Estimates for ideal, clean interfaces

crystal; method; remark; W_sep [J/m2]
R-3m RbErO2(10-14) on R-3m CdCN2(01-12); estimated r²SCAN+rVV10; -; 0.8
ScAl3 (110) (Pm-3m)/ScVO4 (101) (I41/amd) interface; estimated r²SCAN+rVV10; this method failed a lab check: work of separation; 1.68
Nb5B6 (010) (Cmmm)/ZrB12 (100) (Fm-3m) interface; estimated r²SCAN+rVV10; -; 4.33
PtSe2 (0001) (P-3m1)/GeS (100) (Pnma) interface; estimated r²SCAN+rVV10; this method failed a lab check: work of separation; 0.36